Machine-learning estimates for possibly hypothetical materials:

We ran ML-hybrid DFT (HSE06) on the Al_{N} defect in lithium aluminum nitride (space group P21/c) (remark: further charges may be stable) and found that its charge-state transition level (0/+1) referenced to the VBM is 2.30 eV.